Output of a DFT surrogate (not calculations):

We ran ML-r²SCAN on cubic Sc₁₁Al₂Ga₃Ni₃ (Fm3̄m) and found that its plasma frequency is 1.21 eV.
We ran ML-r²SCAN on the silver–indium anti-site defect pair in trigonal Ag₃In₂ (P3̄m1) (charge: 0) and found that its energy to exchange two nearby atoms is 0.32 eV.
We ran ML-r²SCAN with HSE06's shift on melt-quenched amorphous Te₀.₄₄As₀.₃Se₀.₂₆ (remark: a learned potential made the glass; this method failed a lab check) and found that its estimated Tauc gap is 0.86 eV.
When Zr30Sn18Si5Sb (R-3m) is calculated with ML-r²SCAN, the estimated band gap is 0.00 eV.
We ran ML-r²SCAN on a neutral N vacancy in KHf4Ta2N9 (P-1) (N-rich) and found that its formation energy is 3.59 eV.
When tetragonal Y₈Hf₈NiGe₇C₄ (P4mm) is calculated with ML-PBEsol, the shear modulus is 69 GPa.
When Ni on Nb's site in SrAlNbO5 (C2/c) (in the growth that favours it most) is calculated with ML-r²SCAN with HSE06 band edges (remark: further charges may be stable), the formation energy with Fermi level in mid gap is 1.83 eV.
When monoclinic Ti₂ON₂ (C2/m) is calculated with ML-r²SCAN, the bulk modulus is 230 GPa.
We ran ML-r²SCAN on monoclinic CeP₂O₇ (P2₁/c) (T = 300 K) and found that its isotopically pure lattice thermal conductivity is 1.76 W/(m K).
We ran ML-r²SCAN on Zr8MnCo3Si8 (C2/m) and found that its shear modulus is 104 GPa.
When SrYAlTiO6 (P21) is calculated with ML-r²SCAN, the estimated band gap is 3.48 eV.
We ran ML-r²SCAN+U on CrTa3O6 (R-3) (remark: without LO-TO splitting) and found that its highest zone-center phonon frequency is 735 cm⁻¹.
When amorphous SiO2/HfO2 with an oxide layer of 75% Pb and 25% Al is calculated with ML-r²SCAN (remark: a learned potential made the glass; this method failed a lab check; the HfO2 is largely crystalline), the threshold shift is -0.753 V.
When melt-quenched amorphous Nb₀.₈Ta₀.₂Ox is calculated with ML-r²SCAN+rVV10 (remark: a learned potential made the glass), the Young's modulus is 68 GPa.
When migration of the sulfur vacancy in trigonal Ac₂O₂S (P3̄m1) (ion charge: 2, path: the easiest) is calculated with ML-HSE06 on a learned potential's paths, the migration barrier is 1.71 eV.
When the (101̄) surface plane of triclinic Hf₃CdW₄O₁₆ (P1) is calculated with an ML model of the study of adsorption in HSE06 (starting from r²SCAN's structures), the adsorption energy of OH by HSE06 is -0.97 eV.
We ran ML-r²SCAN on a film of ZrN on GaSb (110) and found that its interface energy is 1.42 J/m².
We ran ML-r²SCAN with HSE06's shift on amorphous Zn33Si31Ga20W16 oxide (remark: a learned potential made the glass; this method failed a lab check) and found that its estimated Tauc gap is 4.44 eV.
We ran ML-r²SCAN+rVV10 on hexagonal YGa₂ (0001) on hexagonal CdSe (101̄0) (remark: this method failed a lab check) and found that its work of separation is 1.92 J/m².
We ran ML-r²SCAN on the (001) surface plane of orthorhombic BaHg(CN₂)₂ (Pbca) (from the bulk band edges) and found that its ionization potential is 5.55 eV.
When Cr in Mo at 800 K is calculated with ML-r²SCAN, the free energy of segregation to grain boundaries is -0.38 eV.
When monoclinic AgGaO(TeO₄) (C2/c) is calculated with ML-r²SCAN, the bulk modulus is 115 GPa.
When hexagonal HfB₂ (101̄1) on vacancy-ordered double perovskite Cs₂ZrCl₆ (110) is calculated with ML-r²SCAN+rVV10 (remark: this method failed a lab check), the work of separation is 0.42 J/m².
We ran ML-r²SCAN on amorphous Si66Al34 oxynitride with 48% N (remark: a learned potential made the glass) and found that its static dielectric constant is 7.6.
When orthorhombic HfVB₄ (Pbam) is calculated with ML-r²SCAN, the plasma frequency is 3.00 eV.
We ran ML-r²SCAN+rVV10 on the interface between Sn (100) and Y₂Si₂O₇ (110) (remark: this method failed a lab check) and found that its work of separation is 0.52 J/m².
We ran ML-HSE06 on monoclinic K₃LaLu₂Te₆ (C2/m) and found that its estimated band gap is 2.14 eV.
When the interface between Tl (0001) and Mo₂B (101) is calculated with ML-r²SCAN+rVV10 (remark: this method failed a lab check), the work of separation is 2.12 J/m².
When cubic CsK₂Lu₇O₁₂ (Pm3̄m) is calculated with ML-r²SCAN, the shear modulus is 62 GPa.
We ran ML-r²SCAN+rVV10 with HSE06 band edges on the interface between Pd (111) and α-silicon nitride-type Si₃N₄ (0001) and found that its electron barrier is 4.38 eV.
We ran an ML model of a dielectric-dependent hybrid + SOC on a Pb₀.₅Sr₀.₅TiO₃/BaTiO₃ heterostructure grown on NdGaO₃(001) (remark: this method failed a lab check) and found that its electron barrier from the first layer into the second is -0.18 eV.
When Ba2BiNbO6 (Cmc21) is calculated with ML-r²SCAN (remark: without LO-TO splitting), the highest zone-center phonon frequency is 834 cm⁻¹.